In place of calculations or measurements, all entries below give a machine-learned model's estimate of what the named method would yield. Some random noise has been added.

The predicted segregation energy per dopant atom for O at an interstitial site where a-Al0.6Nd0.4O1.5 meets Si(100) (remark: an idealized interface; a learned potential made the glass), using ML-r2SCAN, is -1.7 eV.
For substitutional Sn on the Si site at the junction of GdSi2 and Si(100) (remark: an idealized interface), ML-r2SCAN gives the best-site segregation energy (interface minus semiconductor interior) as -0.29 eV.
The ML-r2SCAN result for the interface segregation energy (lowest-energy interface site minus semiconductor bulk site) of an interstitial Ag atom at the boundary between Ge(111) and a film of ZrSi2 (remark: an idealized interface) is -2.2 eV.
Property: dopant segregation energy (best interface site relative to the semiconductor interior, negative if the interface is preferred); system: the F_i defect at the Si(100) face beneath a layer of Nb3Ge (remark: an idealized interface); ML-r2SCAN value: about -1.4 eV.
The ML-r2SCAN result for the segregation energy of the Pt interstitial at the interface of ScB12 (relaxed from COD 1511397) on Si(100) (remark: an idealized interface) is about -2.5 eV.
In the ML-r2SCAN description of Se at a site normally held by Si at the junction of ZrB12 and Si(110) (remark: an idealized interface), the segregation energy per atom (most stable interface position minus a position inside the semiconductor) is -1.31 eV.
Estimated interfacial dopant segregation energy for O at an interstitial site where NbPt2 meets Si(111) (remark: an idealized interface) (ML-r2SCAN): -0.5 eV.
For the dopant segregation energy (positive if the dopant prefers the semiconductor interior to every interface site) of a single B interstitial sitting between the Pb film and the Si(111) surface (remark: an idealized interface), ML-r2SCAN yields -1.9 eV.
For interstitial Pd placed at the a-Mg0.8Al0.2O1.1-on-Si(100) interface (remark: an idealized interface; a learned potential made the glass), the interfacial segregation energy (energy at the preferred interface site, taking the semiconductor interior as zero) at the ML-r2SCAN level of theory is -0.4 eV.
Entry for an extra Sc atom between lattice sites sitting between the YSi film and the Ge(110) surface (remark: an idealized interface): ML-r2SCAN dopant segregation energy (positive if the dopant prefers the semiconductor interior to every interface site) = -2.05 eV.
As for one As atom in place of a host Si atom at an interface site in the PdSn (relaxed from COD 9008938)/Si(111) stack (remark: an idealized interface), the segregation energy per atom (most stable interface position minus a position inside the semiconductor) with ML-r2SCAN comes out at about -0.58 eV.
Note on a single Li interstitial in the interfacial region of VN/Si(110) (remark: an idealized interface): interfacial segregation energy with ML-r2SCAN is -0.6 eV.
In this work, the best-site segregation energy (interface minus semiconductor interior) for the Fe interstitial at the interface that Si(110) forms with Pt7Cu (remark: an idealized interface) at the ML-r2SCAN level is -1.7 eV.
The ML-r2SCAN prediction for the segregation energy per dopant atom of Be on a host lattice site at the interface of HfSi2 (C49) on Ge(100) (remark: an idealized interface) is -1.0 eV.
[ML-r2SCAN] The energy of segregation (dopant at the optimal interface site minus dopant in the semiconductor) for a single Se atom replacing Si at the interface between YB12 and Si(110) (remark: an idealized interface) is -1.80 eV.
We report the ML-r2SCAN segregation energy (dopant energy at the best interface site minus that inside the semiconductor) for As at a site normally held by Si at the plane of contact between TaB2 and SiGe(110) (remark: an idealized interface) as -1.4 eV.
